Rough figures, taken from calculations and perturbed at random

We ran approximate HSE06 on Al on Hf's site next to Ti on Hf's site in monoclinic HfO2 (P21/c) and found that its (-2/-3) level relative to the valence band maximum is 4.88 eV.

When a C–C defect pair (C(B)–C(B)) in cubic BN is calculated with approximate HSE06 (remark: some electrons of C_B–C_B(-4) may be the host's own; C_B–C_B(-4) may not be converged), the (0/-4) level relative to the valence band maximum is 5.34 eV.

When a Ge–Ge defect pair (Ge(Si)–Ge(Si)) in beta-Si3N4 is calculated with approximate HSE06 (remark: Ge_Si–Ge_Si(-4) has rearranged away from the named sites; Ge_Si–Ge_Si(-4) may not be converged; some electrons of Ge_Si–Ge_Si(-4) may be the host's own), the (-2/-4) level relative to the valence band maximum is 5.19 eV.

When N on O's site next to interstitial H in α-Al2O3 (R-3c) is calculated with approximate HSE06, the (0/-2) level relative to the valence band maximum is 5.97 eV.

We ran approximate HSE06 on Ca on the La site in rhombohedral perovskite LaAlO3 and found that its (0/-1) level relative to the valence band maximum is 0.42 eV.

We ran approximate HSE06 on an Al–W defect pair (Al(Zr)–W(Hf)) in HfZrO4 (Pc) (ordered mixed crystal) and found that its (-1/-2) level relative to the valence band maximum is 4.52 eV.

We ran approximate HSE06 on a Cl–N defect pair (Cl(C)–N(C)) in 4H-SiC and found that its (0/-1) level relative to the valence band maximum is 3.27 eV.

We ran approximate HSE06 on a Ca–F defect pair (Ca(Ga)–F(O)) in β-Ga2O3 (C2/m) and found that its (+1/0) level relative to the valence band maximum is 0.33 eV.

When an Au–Bi defect pair (Au(Si)–Bi(Si)) in Si is calculated with approximate HSE06 (remark: at or just beyond a band edge in HSE06), the (-1/-2) level relative to the valence band maximum is 1.23 eV.

When a Mg–Sr defect pair (Mg(Zr)–Sr(Zr)) in monoclinic ZrO2 (P21/c) is calculated with approximate HSE06 (remark: the host may rearrange around Mg_Zr–Sr_Zr(-2)), the (-2/-4) level relative to the valence band maximum is 2.5 eV.

When Be on C's site next to interstitial C in C (Fd-3m) is calculated with approximate HSE06 (remark: Be_C–C_i(0) has rearranged away from the named sites), the (0/-2) level relative to the valence band maximum is 4.38 eV.

We ran approximate HSE06 on F on O's site next to N on O's site in InGaZnO4 (P2/m) (an ordered alloy) (remark: F_O–N_O(+4) may not be converged) and found that its (+4/+3) level relative to the valence band maximum is 0.18 eV.

When a Be–vacancy defect pair (Be(Al)–Va(N)) in AlN is calculated with approximate HSE06 (remark: at or just beyond a band edge in HSE06), the (-1/-2) level relative to the valence band maximum is 5.93 eV.